Surrogate-model predictions

orthorhombic Sr3P4 (110) on a cubic ZrOS (100) substrate
functional: surrogate r2SCAN+rVV10
ideal work of separation: 2 J/m²

Cmcm ScGe2(021) on P4/mmm TaRu(101)
functional: surrogate r2SCAN+rVV10
ideal work of separation: 3.4 J/m²

cubic LiZn (100) on a cubic Au (111) substrate
functional: surrogate r2SCAN+rVV10
ideal work of separation: 2.4 J/m²

tetragonal Pa (101) on a cubic NaBr (100) substrate
functional: surrogate r2SCAN+rVV10
remark: this method failed a lab check: work of separation
ideal work of separation: 0.7 J/m²

orthorhombic CuSe2 (101) on a monoclinic BiS2 (10-1) substrate
functional: surrogate r2SCAN+rVV10
remark: this method failed a lab check: work of separation
ideal work of separation: 0.4 J/m²

cubic CuCl (110) on a rhombohedral GaF3 (01-12) substrate
functional: surrogate r2SCAN+rVV10
ideal work of separation: 0.5 J/m²

orthorhombic TiSi (001) on an orthorhombic Zr3AlN (010) substrate
functional: surrogate r2SCAN+rVV10
ideal work of separation: 3 J/m²

hexagonal YSi2 (10-10) on a tetragonal LaCuOS (102) substrate
functional: surrogate r2SCAN+rVV10
remark: this method failed a lab check: work of separation
ideal work of separation: 1.4 J/m²

cubic YSe (100) on a hexagonal NiSb (10-11) substrate
functional: surrogate r2SCAN+rVV10
ideal work of separation: 1.9 J/m²

tetragonal In (001) on a hexagonal Zr2InN (0001) substrate
functional: surrogate r2SCAN+rVV10
ideal work of separation: 2.9 J/m²

Ta(110) on N-ended TaN(11−21) (ε-TaN structure)
functional: surrogate r2SCAN+rVV10
remark: this method has passed no lab check, and failed one on pairs that react
ideal work of separation: 4.6 J/m²

cubic CoSi2 (110) on a monoclinic Ta2O5 (100) substrate
functional: surrogate r2SCAN+rVV10
remark: this method failed a lab check: work of separation
ideal work of separation: 1 J/m²